Machine-learning estimates for possibly hypothetical materials (not calculations)

With ML-HSE06, we obtain for S vacancy in Ba5SnS6 (C2/m) (remark: further charges may be stable) a transition level ε(1+/0) measured from the VBM of 2.31 eV.
Calculations on KGdGeO₄ (P2₁) with ML-r2SCAN+rVV10 (remark: without LO-TO splitting) yield a top zone-centre optical mode of 827 cm⁻¹.